Neural-network predictions for possibly hypothetical materials (not calculations):

| Formula | Space group | System | Functional | Remark | Defect's formation energy in mid-gap, under the growth that favours it [eV] |
|---|---|---|---|---|---|
| Sc2TeS2 | Immm | interstitial H | an ML model of the study of a defect (r²SCAN+rVV10, against HSE06's band edges) | further charges may be stable | 1.25 |